Estimated by a model fitted to DFT

cubic PrB<sub>6</sub> (111) on orthorhombic CaTi<sub>2</sub>O<sub>4</sub> (010); surrogate r2SCAN+rVV10; ideal work of separation 1.78 J m⁻²
S-terminated Ti<sub>2</sub>SC (0001)/Be (0001) interface; surrogate r2SCAN+rVV10 (remark: this method has passed no lab check, and failed one on pairs that react); ideal work of separation 1.5 J m⁻²
Na<sub>2</sub>O (110)/Pb (001) interface; surrogate r2SCAN+rVV10 (remark: this method failed a lab check: a work of adhesion's change between two substrates); ideal work of separation 0.66 J m⁻²
I4/mcm CuAl2(101) on Fm-3m HgF2(100); surrogate r2SCAN+rVV10 (remark: this method failed a lab check: work of separation); ideal work of separation 3.37 J m⁻²
cubic NbC (100) on cubic PdSb<sub>2</sub> (110); surrogate r2SCAN+rVV10; ideal work of separation 1.49 J m⁻²
tetragonal AgGaS<sub>2</sub> (110) on tetragonal ZnF<sub>2</sub> (110); surrogate r2SCAN+rVV10; ideal work of separation 0.64 J m⁻²
Pa-3 PdAs2(110) on F-43m AlSb(110); surrogate r2SCAN+rVV10 (remark: this method failed a lab check: work of separation); ideal work of separation 1.32 J m⁻²
cubic Co (110) on tetragonal Li<sub>2</sub>CN<sub>2</sub> (100); surrogate r2SCAN+rVV10 (remark: this method failed a lab check: work of separation); ideal work of separation 1.04 J m⁻²
monoclinic TaSb<sub>2</sub> (10-1) on tetragonal Nb<sub>5</sub>Se<sub>4</sub> (100); surrogate r2SCAN+rVV10; ideal work of separation 0.45 J m⁻²
cubic LaZn (111) on hexagonal MgB<sub>2</sub> (10-11); surrogate r2SCAN+rVV10; ideal work of separation 2.56 J m⁻²
hexagonal Zn (10-10) on hexagonal Pt<sub>2</sub>B (0001); surrogate r2SCAN+rVV10; ideal work of separation 3.23 J m⁻²
orthorhombic PdSe<sub>2</sub> (001) on tetragonal AgIn<sub>5</sub>Se<sub>8</sub> (001); surrogate r2SCAN+rVV10; ideal work of separation 0.39 J m⁻²